A neutral Zr vacancy in ZrNCu (Cmcm) (Zr-rich) was studied in ML-r²SCAN, where its ΔE_f equals 4.75 eV.

A neutral Bi vacancy in Au4GaBi5 (C2/m) (Bi-rich) was studied in ML-r2SCAN+rVV10, where its ΔE_f equals 0.72 eV.

Within ML-r²SCAN, a neutral O vacancy in AsFe2O4 (Imma) (O-rich) is found to have a ΔE_f of 3.23 eV.

A neutral molybdenum vacancy in MoIr2 (Cmcm, #63) (Mo-rich conditions) was studied in ML-r²SCAN, where its ΔE_f equals 3.15 eV.

Within ML-r²SCAN, a neutral N vacancy in BiHf4N3 (P63/mmc) (N-rich) is found to have a ΔE_f of 2.91 eV.

A neutral Se vacancy in Li2SrSnSe4 (I-42m) (Se-rich) was studied in ML-r²SCAN, where its ΔE_f equals 1.82 eV.

Within ML-r2SCAN+rVV10, a neutral scandium vacancy in BScSe2 (R3m, #160) (Sc-rich conditions) is found to have a ΔE_f of 5.65 eV.

Within ML-r²SCAN, a neutral copper vacancy in Zr2CuB4 (Cmcm, #63) (Cu-rich conditions) is found to have a ΔE_f of 1.41 eV.

A neutral Sc vacancy in Ta2ScN (P63/mmc) (Sc-rich) was studied in ML-r²SCAN, where its ΔE_f equals 3.50 eV.

Within ML-r²SCAN, a neutral bismuth vacancy in BiGaO4 (Cmmm, #65) (Bi-rich conditions) is found to have a ΔE_f of 8.87 eV.

A neutral S vacancy in CoSc4S8 (C2/m) (S-rich) was studied in ML-r²SCAN, where its ΔE_f equals 0.68 eV.

A neutral Au vacancy in Sr2Au3Rh5 (Ibam) (Au-rich) was studied in ML-r²SCAN, where its ΔE_f equals 1.28 eV.

A neutral sulfur vacancy in Ag2Ga2TeS3 (C2, #5) (S-rich conditions) was studied in ML-HSE06, where its ΔE_f equals 2.26 eV.

Within ML-r2SCAN+U, a neutral nickel vacancy in Ba3NiO4 (R-3, #148) (Ni-rich conditions) is found to have a ΔE_f of 2.69 eV.

A neutral Fe vacancy in Y3FeO6 (R-3) (Fe-rich) was studied in ML-r2SCAN+U, where its ΔE_f equals 7.68 eV.

A neutral tungsten vacancy in NaWSi2 (P2_1/c, #14) (W-rich conditions) was studied in ML-r²SCAN, where its ΔE_f equals 2.12 eV.

Within ML-r2SCAN+rVV10, a neutral oxygen vacancy in Te14H13N5OZn (P-1, #2) (O-rich conditions) is found to have a ΔE_f of 2.62 eV.

Within ML-r²SCAN, a neutral yttrium vacancy in La3YbY2Ga3Si3 (P4mm, #99) (Y-rich conditions) is found to have a ΔE_f of 2.71 eV.

A neutral lanthanum vacancy in La4PtSn (P2_1/m, #11) (La-rich conditions) was studied in ML-r²SCAN, where its ΔE_f equals 1.44 eV.

Within ML-r²SCAN, a neutral nickel vacancy in BaNiSi3 (Cmcm, #63) (Ni-rich conditions) is found to have a ΔE_f of 1.97 eV.

Within ML-r²SCAN, a neutral lead vacancy in Sr8PbZr7O24 (I4mm, #107) (Pb-rich conditions) is found to have a ΔE_f of 7.37 eV.

A neutral indium vacancy in Dy2InSe (Cmcm, #63) (In-rich conditions) was studied in ML-r²SCAN, where its ΔE_f equals 2.33 eV.

Within ML-r²SCAN, a neutral oxygen vacancy in SrSc3Ag4O12 (P4/mmm, #123) (O-rich conditions) is found to have a ΔE_f of 0.26 eV.

Within ML-r²SCAN, a neutral tin vacancy in Ba3Ga3NbSn2O14 (P321, #150) (Sn-rich conditions) is found to have a ΔE_f of 9.76 eV.